compound; space group; system; method; remark; result
Ni3Ag4; No. 139; -; ML-r2SCAN; -; energy change from FM to the most stable non-FM ordering -3 meV per magnetic atom
YScIrAg; No. 65; -; ML-r2SCAN; probably metallic, and in good metals electrons carry most of the heat; lower limit of lattice thermal conductivity 0.609 W/m·K
SrNb2As2; No. 139; -; ML-r2SCAN; -; reflectance at 633 nm 40.2 %
KH2VO4; No. 14; -; ML-r2SCAN+SOC; -; spin-splitting parameter α of the conduction band 0.0000 eV Å
MgMoV(P2O7)2; No. 1; at a temperature of 300 K; ML-r2SCAN+U; -; phonon thermal conductivity parallel to c 3.20 W/m·K
C7F7ClN2; No. 9; -; ML-r2SCAN+rVV10 shifted to the HSE06 gap; -; ideal PCE at 0.5 μm absorber thickness (direct transitions only) 0.2 %
HfRuBSe; No. 164; -; ML-r2SCAN; -; reflectance at 633 nm 43.2 %
SiOsO4; No. 109; -; ML-r2SCAN; -; maximum local moment m_max 0.84 Bohr magnetons